Compound & Space group & Functional & Remark & Result \\
\hline
Fe(110) on a NbB(010) substrate & - & ML-r2SCAN+rVV10 & this method failed a lab check & work of separation (WoS) 4.5 J/m^2 \\
AlV₃S₆ & P1̄ & ML-hybrid DFT (HSE06) & - & estimated energy gap 1.1 eV \\
V₂B₂O₅ & P1̄ & ML-r2SCAN+U & - & shear elastic modulus 61 GPa \\
Ti₅Sn₃ deposited on AlAs(110) & - & ML-r2SCAN with HSE06 band edges & this method failed a lab check & φ_Bn 0.7 eV \\